Compound; Symmetry; Method; Result
LaMg₅Zn₃; Cmcm, No. 63; ML-r2SCAN; visible transmittance T_vis at a film thickness of 10 nm 20.9 %
YAuAl4Ga2; R-3m; ML-r2SCAN; DOS at the Fermi level (SOC included) 0.189 per eV per atom
Rb3Sb6Te5Se3S3; P-1; ML-r2SCAN + spin-orbit coupling; VB spin splitting 0.00 meV
Sr3YPd4; I4/mmm; ML-r2SCAN; density 6.55 g/cm3